Machine-learning estimates, not calculations

Task: estimate the ML-predicted HSE06 result for a nearest-neighbor pair of an O_i interstitial and Ta in place of one Zr atom in HfZrO4 in Pc (an ordered alloy).
Answer: binding energy (attraction positive) for Ta_Zr(-3) + O_i(-2) → Ta_Zr–O_i(-5) -0.18 eV

Task: estimate the surrogate HSE06 result for Sr at a Ga site next to a Zn_Ga substitution in zinc-blende GaSb (remark: shallow levels aren't counted).
Answer: transition level above valence band (-1/-2) 0.21 eV